Estimated by a model fitted to DFT

surrogate HSE06 run on monoclinic HfO2 [P21/c], N_i defect directly beside Si substituting for O finished: charge-neutral pair binding energy = 3.45 eV
surrogate HSE06 run on HfZrO4 [Pc], Lu_Hf-W_Zr complex, an ordered alloy finished: complex binding energy, Lu_Hf(-1) + W_Zr(+1) → Lu_Hf–W_Zr(0) = 0.32 eV
ML-predicted HSE06 run on InGaZnO4 [P2/m], nearest-neighbour pair of the Ba_In substitutional defect and Sc occupying one Ga site, an ordered alloy finished: binding energy, neutral complex from neutral partners = 0.06 eV
ML-predicted HSE06 run on monoclinic ZrO2 [P21/c], Ga on Zr's site next to Mn on Zr's site finished: binding energy (positive if they attract) (Ga_Zr(0) + Mn_Zr(+1) → Ga_Zr–Mn_Zr(+1)) = 0.58 eV
ML-HSE06 run on alpha-Ge, nearest-neighbor pair of La on the Ge site and Cl at a Ge site (remark: shallow levels aren't counted) finished: CBM-referenced depth of ε(+2/+1) = 0.4 eV
ML-estimated HSE06 run on 4H-SiC [P63mc], H_Si-Pt_C pair finished: pair binding energy (H_Si(-2) + Pt_C(-1) → H_Si–Pt_C(-3)) = 2.91 eV
ML-estimated HSE06 run on zinc-blende GaP, Mg on the Ga site paired with a Sr atom occupying a Ga site (remark: shallow levels aren't counted) finished: location of ε(-1/-2) above the valence band edge = 0.71 eV
ML-estimated HSE06 run on C [Fd-3m], Cr_i-H_i pair finished: binding energy (Fermi level at the valence band's top) = 0.03 eV
ML-predicted HSE06 run on sinoite (Si2N2O), nearest-neighbour configuration of the Sn-on-Si substitution and F on the O sublattice finished: neutral-state association energy = 1.54 eV
surrogate HSE06 run on CuAu-type InGaAs2, Ge atom occupying an In site paired with K on the In site, an ordered alloy (remark: shallow levels aren't counted) finished: transition level below conduction band (0/-1) = 0.49 eV
ML-predicted HSE06 run on cubic BN, Ru(i)(+1) finished: migration enthalpy = 1.68 eV
surrogate HSE06 run on wurtzite ZnO [P63mc], Ni on Zn's site next to Sr on Zn's site finished: binding energy (positive if they attract) (Ni_Zn(+2) + Sr_Zn(0) → Ni_Zn–Sr_Zn(+2)) = 0.12 eV